Machine-learning estimates for materials that may not exist.

an ML model of a dielectric-dependent hybrid with spin–orbit coupling run on Y0.5La0.5InO3–PbHfO3 heterointerface on Ba0.5Pb0.5TiO3(001) (remark: this method failed a lab check) finished: conduction-band edge of the second layer above that of the first layer = -1.2 eV
an ML model of a dielectric-dependent hybrid with spin–orbit coupling run on β-AlGaO3–β-Ga0.5Al1.5O3 heterointerface on β-Al0.25In0.5Ga1.25O3(001) (remark: this method failed a lab check) finished: conduction-band edge of the second layer above that of the first layer = 0.4 eV